# A fitted model's guesses for real and hypothetical materials (not first-principles results)

amorphous P45Co33Al22 oxide / ML-r2SCAN+rVV10 (remark: a learned potential made the glass) / mass per unit volume: 3.16 g/cc
amorphous Zr54Ti46 oxide / ML-r2SCAN+rVV10 (remark: a learned potential made the glass) / mass per unit volume: 4.83 g/cc
amorphous Te-Sb-S (28 at.% Sb and 7 at.% S, balance Te) / ML-r2SCAN+rVV10 (remark: a learned potential made the glass) / mass per unit volume: 5.71 g/cc
amorphous barium tin lithium oxide (Ba0.83Sn0.13Li0.04O1.11) / ML-r2SCAN+rVV10 (remark: a learned potential made the glass) / mass per unit volume: 5.57 g/cc
amorphous Ni-Al-C (15 at.% Al and 15 at.% C, balance Ni) / ML-r²SCAN (remark: a learned potential made the glass) / mass per unit volume: 7.51 g/cc
amorphous Ag73Zn27 oxide / ML-r2SCAN+rVV10 (remark: a learned potential made the glass) / mass per unit volume: 7.15 g/cc
amorphous S-Sr (47 at.% Sr, balance S) / ML-r2SCAN+rVV10 (remark: a learned potential made the glass) / mass per unit volume: 4.03 g/cc
amorphous Fe-B-Ni (17 at.% B and 16 at.% Ni, balance Fe) / ML-r²SCAN (remark: a learned potential made the glass) / mass per unit volume: 7.60 g/cc
amorphous Ga39Zr36Si25 oxide / ML-r2SCAN+rVV10 (remark: a learned potential made the glass) / mass per unit volume: 4.44 g/cc
amorphous tungsten aluminum indium oxide (Al/(W+Al+In) = 0.41, In/(W+Al+In) = 0.11) / ML-r2SCAN+rVV10 (remark: a learned potential made the glass) / mass per unit volume: 5.10 g/cc
amorphous tungsten strontium oxide (W0.94Sr0.06O2.88) / ML-r2SCAN+rVV10 (remark: a learned potential made the glass) / mass per unit volume: 5.38 g/cc
amorphous SiCaON (36.4 at.% Si, 5.9 at.% Ca, 15.6 at.% O and 42.1 at.% N) / ML-r2SCAN+rVV10 (remark: a learned potential made the glass) / mass per unit volume: 2.91 g/cc
amorphous Hf78Al12Ni10 oxide / ML-r2SCAN+rVV10 (remark: a learned potential made the glass) / mass per unit volume: 8.76 g/cc
amorphous S36Ga34Zn30 oxide / ML-r2SCAN+rVV10 (remark: a learned potential made the glass) / mass per unit volume: 4.01 g/cc
amorphous ITO (Sn:In = 59:41) / ML-r2SCAN+rVV10 (remark: a learned potential made the glass) / mass per unit volume: 6.71 g/cc
amorphous Si57Se43 / ML-r2SCAN+rVV10 (remark: a learned potential made the glass) / mass per unit volume: 3.17 g/cc
amorphous Te-Sb (17 at.% Sb, balance Te) / ML-r2SCAN+rVV10 (remark: a learned potential made the glass) / mass per unit volume: 5.86 g/cc
amorphous Se-Si-Ge (11 at.% Si and 5 at.% Ge, balance Se) / ML-r2SCAN+rVV10 (remark: a learned potential made the glass) / mass per unit volume: 3.91 g/cc
amorphous Ta40Lu35Ti25 oxide / ML-r2SCAN+rVV10 (remark: a learned potential made the glass) / mass per unit volume: 7.53 g/cc
amorphous Nb84Hf16 oxide / ML-r2SCAN+rVV10 (remark: a learned potential made the glass) / mass per unit volume: 4.80 g/cc
amorphous Hf74Ni12Al9Zr5 oxide / ML-r2SCAN+rVV10 (remark: a learned potential made the glass) / mass per unit volume: 8.65 g/cc
amorphous Sn38In36Ag26 oxide / ML-r2SCAN+rVV10 (remark: a learned potential made the glass) / mass per unit volume: 6.95 g/cc
amorphous Y51Ge49 oxide / ML-r2SCAN+rVV10 (remark: a learned potential made the glass) / mass per unit volume: 4.91 g/cc
amorphous Zr41Al41Te18 oxide / ML-r2SCAN+rVV10 (remark: a learned potential made the glass) / mass per unit volume: 4.70 g/cc